ML estimates for materials that may not exist (not calculations).

We ran ML-r2SCAN with hybrid band edges on a GaAs channel with an amorphous Hf0.5Sc0.5O1.5N0.17 dielectric (remark: a learned potential made the glass; this method failed a lab check) and found that its CBO (Hf0.5Sc0.5O1.5N0.17 minus GaAs) is 1.8 eV.